| compound | space group | system | method | result |
|---|---|---|---|---|
| LaMoN3 | Ama2, #40 | neutral vacant N site, N-rich regime | ML-r2SCAN meta-GGA | formation energy 1.63 eV |
| Sc3Mo4 | I4/mmm, #139 | - | ML-r2SCAN meta-GGA | predicted band gap 0.00 eV |